Output of a DFT surrogate for possibly hypothetical materials (not calculations).

ML-r2SCAN gives Ba5AgSi2 (I4/mcm, tetragonal) an average interband dielectric loss factor ε″ over the 800–2500 nm band of 20.
ML-r2SCAN predicts that CaIrZn5 (P4/mmm, tetragonal) has an electrical resistivity times electron mean free path (ρ·λ) for transport along the best axis of 12 ×10⁻¹⁶ Ω m².